Machine-learning estimates, not calculations

Task: estimate the ML-predicted HSE06 result for a Ni_i interstitial beside a Co atom at an interstitial site in polar orthorhombic HfO2.
Answer: charge-neutral pair binding energy 0.41 eV

Task: estimate the estimated HSE06 result for the nearest-neighbour pair of a single Cd atom replacing Si and an extra C atom between lattice sites in 4H-SiC.
Answer: binding energy (positive if they attract) (Cd_Si(0) + C_i(+2) → Cd_Si–C_i(+2)) 2.07 eV

Q: What does ML-predicted HSE06 give for Bi on Si's site next to interstitial Na in c-Si?
A: The binding energy evaluated at the valence band's top is -0.34 eV.